Approximate values from a learned model for possibly hypothetical materials.

| formula | symmetry | method | effective mass of holes in the a–b plane [m0] |
|---|---|---|---|
| KBe2AlSe4 | I-42m | ML-r2SCAN+rVV10 | 0.64 |
| Fe7IrO12 | R3 | ML-r2SCAN+U | 4.6 |
| MnZn4Te5 | #156 | ML-r²SCAN | 0.68 |
| Fr16Mg3ZnAs8 | R-3m | ML-r2SCAN+rVV10 | 1.57 |
| PdRaO3 | #167 | ML-r²SCAN | 4.2 |
| Rb2PoCl6 | #87 | ML-r2SCAN+rVV10 | 3.5 |
| BaSr4HfO17P4 | #90 | ML-r²SCAN | 22.1 |
| RbPF6 | #166 | ML-r²SCAN | 7.7 |